Task: estimate the ML-DFT-r2SCAN result for intermetallic V3Zr3ReOs (Ia-3).
Answer: bulk modulus 176 GPa

Task: estimate the ML-r2SCAN with HSE06 band edges result for an O_As center in AlZnAsS (R3m) (remark: further charges may be stable).
Answer: transition level above valence band (0/-1) 1.7 eV

Task: estimate the ML-BEEF-vdW, on RPBE's structures result for the (10-11) surface of intermetallic LaYPd2Ga2 (P-3m1).
Answer: adsorption energy of O by BEEF-vdW -2.1 eV

Q: What does ML-DFT-r2SCAN give for the cobalt silver ruthenium sulfide Co3AgRuS9 (P1)?
A: The bulk modulus is 111 GPa.